Estimated by a model fitted to DFT

At the ML-estimated HSE06 level, the nearest-neighbour configuration of Sr on the La sublattice and a single Zn atom replacing La in rhombohedral LaAlO3 (remark: shallow levels aren't counted) shows a ε(0/-1) measured down from the conduction band edge of 4.71 eV. At the ML-predicted HSE06 level, a complex of Be at a Hf site and S replacing an O atom in monoclinic HfO2 (remark: shallow levels aren't counted) shows a distance of the 0/-2 level below the conduction band of 2.89 eV. According to ML-predicted HSE06, a H_i interstitial beside substitutional selenium on the oxygen sublattice in α-quartz SiO2 (remark: shallow levels aren't counted) has a +2/+1 transition level relative to the CBM (downward) of 7.56 eV. At the ML-estimated HSE06 level, C on Zr's site next to W on Zr's site in monoclinic ZrO2 (space group P21/c) (remark: shallow levels aren't counted) shows a depth of the +2/+1 level below the CBM of 2.01 eV. At the ML-HSE06 level, the Bi_C substitutional defect next to Ba at a site normally held by C in 4H-SiC (remark: shallow levels aren't counted) shows a distance of the +1/0 level below the conduction band of 1.26 eV. According to ML-predicted HSE06, a nearest-neighbor pair of Zr substituting for Ga and substitutional B on the Ga sublattice in β-Ga2O3 (remark: shallow levels aren't counted) has an energy of the +2/+1 transition below the conduction band bottom of 3.89 eV.